{"compound": "amorphous Zr62Hf26C12 oxide", "method": "ML-r2SCAN+rVV10", "remark": "a learned potential made the glass", "density [g/cm³]": 6.37}
{"compound": "amorphous 72.6SiO2-17.2Ta2O5-10.2Al2O3 (mol%)", "method": "ML-r2SCAN+rVV10", "remark": "a learned potential made the glass", "density [g/cm³]": 3.80}